ML estimates (not first-principles results):

Task: estimate the ML-DFT-HSE06 result for the (10-10) facet of BaMnO3 (P63/mmc, no. 194) (from the bulk band edges).
Answer: ionisation energy 5.27 eV